Predictions of a model fitted to DFT (not simulated directly):

At the ML-r2SCAN+rVV10 level, hexagonal C (0001) on an InP (110) substrate (remark: this method failed a lab check) shows a work of separation (WoS) of 0.23 J m⁻².
At the ML-r2SCAN+rVV10 level, IrGe (001) on a SrBr2 (001) substrate (remark: this method failed a lab check) shows a work of separation (WoS) of 0.52 J m⁻².
According to ML-r2SCAN+rVV10, Ta2O5 (110) on a NbP (103) substrate, coincidence cell 2 (remark: this method failed a lab check) has a work of separation (WoS) of 0.96 J m⁻².
According to ML-r2SCAN+rVV10, Ru4Si3 (001) on a Nb (110) substrate (remark: this method failed a lab check) has a work of separation (WoS) of 4.66 J m⁻².
At the ML-r2SCAN+rVV10 level, Cu (111) on a MgO (100) substrate, coincidence cell 2 (remark: this method failed a lab check) shows a work of separation (WoS) of 0.78 J m⁻².
According to ML-r2SCAN+rVV10, P63/mmc Ru(0001) on P63/mmc RhTe(10-10) (remark: this method failed a lab check) has a work of separation (WoS) of 2.52 J m⁻².
At the ML-r2SCAN+rVV10 level, AgScO2 (01-12) on a ZnTiO3 (0001) substrate (remark: this method failed a lab check) shows a work of separation (WoS) of 1.10 J m⁻².
At the ML-r2SCAN+rVV10 level, I-42d CuInSe2(110) on I41/amd YPO4(110) (remark: this method failed a lab check) shows a work of separation (WoS) of 0.53 J m⁻².
According to ML-r2SCAN+rVV10, Ba2ZnSb2 (010) on a NbIr3 (111) substrate (remark: this method failed a lab check) has a work of separation (WoS) of 1.89 J m⁻².
At the ML-r2SCAN+rVV10 level, Ta4AlC3 (0001) on a hexagonal C (0001) substrate (remark: this method failed a lab check) shows a work of separation (WoS) of 1.27 J m⁻².
According to ML-r2SCAN+rVV10, TaC (100) on an Ag2SiS3 (001) substrate (remark: this method failed a lab check) has a work of separation (WoS) of 0.79 J m⁻².
At the ML-r2SCAN+rVV10 level, R3c BiFeO3(11-20) on F-43m SiGe(110) (remark: this method failed a lab check) shows a work of separation (WoS) of 2.44 J m⁻².
According to ML-r2SCAN+rVV10, NdCd (111) on an AlN (10-10) substrate (remark: this method failed a lab check) has a work of separation (WoS) of 2.05 J m⁻².
At the ML-r2SCAN+rVV10 level, P-31m Ta2N(10-10) on P63/mmc CrSb(10-10) (remark: this method failed a lab check) shows a work of separation (WoS) of 2.60 J m⁻².
According to ML-r2SCAN+rVV10, FeRh (100) on a CoGa (110) substrate (remark: this method failed a lab check) has a work of separation (WoS) of 3.80 J m⁻².
At the ML-r2SCAN+rVV10 level, P4/nmm NdSF(001) on P42/mnm GeO2(100) (remark: this method failed a lab check) shows a work of separation (WoS) of 0.47 J m⁻².